Compound  Symmetry  Method  Electron-phonon resistivity at 300 K [μΩ·cm]
cubic GdOs2  Fd-3m, cubic  ML-DFT-PBEsol  68
Co3Se  I-42m  ML-DFT (r2SCAN)  76
rhombohedral NiPRh3Se5  R3m, rhombohedral  ML-DFT-PBEsol  95
orthorhombic Sr2Ni2Rh  Immm, orthorhombic  ML-DFT-PBEsol  19.4
orthorhombic Hf9Be2Al3B  Cmcm, orthorhombic  ML-DFT (r2SCAN)  114
orthorhombic Zr5Si2C3  Pmma, orthorhombic  ML-DFT-PBEsol  33.9
monoclinic CrAs2  C2/m, monoclinic  ML-DFT (r2SCAN)  66
cubic Ta3Te  Pm-3n, cubic  ML-PBEsol+SOC  39.4
orthorhombic CaPtSn3  Pmmm, orthorhombic  ML-DFT (r2SCAN)  30.3
La2F  R-3m  ML-DFT (r2SCAN)  114
monoclinic Ca16IrPt16Au7  Pm, monoclinic  ML-DFT (r2SCAN)  22.8
MgAgB  P-3m1  ML-DFT (r2SCAN)  8.1
tetragonal PbAgO2  P4/mmm, tetragonal  ML-DFT-PBEsol  22.4
tetragonal Ir4Pt5  I4/mmm, tetragonal  ML-DFT (r2SCAN)  13.7
hexagonal Ti2Nb3Mg  P6_3/mmc, hexagonal  ML-DFT (r2SCAN)  96
monoclinic MoCoGeAs  P2_1/m, monoclinic  ML-DFT (r2SCAN)  46.2